Estimates, from a fitted model

# ML-estimated volume per atom [Å³]; ML-estimated Debye temperature θ_D [K]; ML-estimated coefficient of linear thermal expansion [10⁻⁶/K]; ML-estimated thermal conductivity [W m⁻¹ K⁻¹]
FeSb2Se0.24S3.76: 21.8 239 13.5 1.31
NdPrK2Si4O12: 14.56 432 11.4 1.52
calcium aluminum zinc oxide (Ca2Al6ZnO12): 12.20 572 6.4 3.39
Nb2LaRb2BrS7: 27.5 215 21.3 0.62
SiAu: 17.62 233 12.9 34.0
TeReSe: 22.5 244 9.2 6.6
MoK4N2O10: 15.69 262 39.3 1.03
Pr2TaB2O9: 12.00 445 8.4 1.78